## amorphous germanium magnesium titanium oxide (Ge0.64Mg0.29Ti0.07O1.71)
ML-r2SCAN+rVV10 results
remark: a learned potential made the glass
E_form: -2.15 eV atom⁻¹

## amorphous Co-Zr-B (34 at.% Zr and 26 at.% B, balance Co)
ML-r2SCAN results
remark: a learned potential made the glass
E_form: -0.24 eV atom⁻¹

## amorphous yttrium tantalum silicon oxide (Y0.62Ta0.25Si0.13O1.815)
ML-r2SCAN+rVV10 results
remark: a learned potential made the glass
E_form: -3.56 eV atom⁻¹

## amorphous Fe-Y-Ga (28 at.% Y and 5 at.% Ga, balance Fe)
ML-r2SCAN results
remark: a learned potential made the glass
E_form: 0.09 eV atom⁻¹

## amorphous Si0.386B0.614:H (30 at.% H, ρ = 2.270 g/cm³)
ML-r2SCAN+rVV10 results
remark: a learned potential made the glass
E_form: 0.19 eV atom⁻¹

## amorphous Ge-Te-Ga (25 at.% Te and 4 at.% Ga, balance Ge)
ML-r2SCAN+rVV10 results
remark: a learned potential made the glass
E_form: 0.13 eV atom⁻¹

## amorphous Hf78Zr10Ta8La4 oxide
ML-r2SCAN+rVV10 results
remark: a learned potential made the glass
E_form: -3.68 eV atom⁻¹

## amorphous Sn68Ga25Zn7 oxide
ML-r2SCAN+rVV10 results
remark: a learned potential made the glass
E_form: -1.79 eV atom⁻¹

## amorphous bismuth silicon potassium oxide (Bi0.69Si0.17K0.14O1.445)
ML-r2SCAN+rVV10 results
remark: a learned potential made the glass
E_form: -1.71 eV atom⁻¹

## amorphous Fe-B-Ge-Hf (25 at.% B, 16 at.% Ge and 14 at.% Hf, balance Fe)
ML-r2SCAN results
remark: a learned potential made the glass
E_form: -0.09 eV atom⁻¹

## amorphous hafnium aluminum silicon niobium oxide (Hf0.57Al0.16Si0.15Nb0.12O1.98)
ML-r2SCAN+rVV10 results
remark: a learned potential made the glass
E_form: -3.41 eV atom⁻¹

## amorphous Si65P24Ta11 oxide
ML-r2SCAN+rVV10 results
remark: a learned potential made the glass
E_form: -2.79 eV atom⁻¹

## amorphous Ge18S24Se58
ML-r2SCAN+rVV10 results
remark: a learned potential made the glass
E_form: -0.09 eV atom⁻¹

## amorphous Te-Ge-As (32 at.% Ge and 10 at.% As, balance Te)
ML-r2SCAN+rVV10 results
remark: a learned potential made the glass
E_form: 0.07 eV atom⁻¹

## amorphous Te-Se-Ge-S (28 at.% Se, 20 at.% Ge and 4 at.% S, balance Te)
ML-r2SCAN+rVV10 results
remark: a learned potential made the glass
E_form: -0.03 eV atom⁻¹

## amorphous Al52Hf31La17 oxide
ML-r2SCAN+rVV10 results
remark: a learned potential made the glass
E_form: -3.51 eV atom⁻¹

## amorphous Te-Sb-Ge (40 at.% Sb and 19 at.% Ge, balance Te)
ML-r2SCAN+rVV10 results
remark: a learned potential made the glass
E_form: 0.07 eV atom⁻¹

## amorphous tin aluminum gallium oxide (Sn0.71Al0.15Ga0.14O1.855)
ML-r2SCAN+rVV10 results
remark: a learned potential made the glass
E_form: -1.95 eV atom⁻¹

## amorphous Ta-N-H (36 at.% N and 16 at.% H, balance Ta, ρ = 2.571 g/cm³)
ML-r2SCAN+rVV10 results
remark: a learned potential made the glass
E_form: -0.66 eV atom⁻¹

## amorphous Te-Sb-Ti (26 at.% Sb and 6 at.% Ti, balance Te)
ML-r2SCAN+rVV10 results
remark: a learned potential made the glass
E_form: -0.05 eV atom⁻¹

## amorphous Sc14.6Hf12.4Zr9.5O59.8N3.8
ML-r2SCAN+rVV10 results
remark: a learned potential made the glass
E_form: -3.61 eV atom⁻¹

## amorphous SiC0.061N0.159 (ρ = 2.630 g/cm³)
ML-r2SCAN+rVV10 results
remark: a learned potential made the glass
E_form: 0.03 eV atom⁻¹

## amorphous Ga-doped Al2O3 (10 cation % Ga)
ML-r2SCAN+rVV10 results
remark: a learned potential made the glass
E_form: -3.09 eV atom⁻¹

## amorphous Cu37Sn35Zn28 oxide
ML-r2SCAN+rVV10 results
remark: a learned potential made the glass
E_form: -1.56 eV atom⁻¹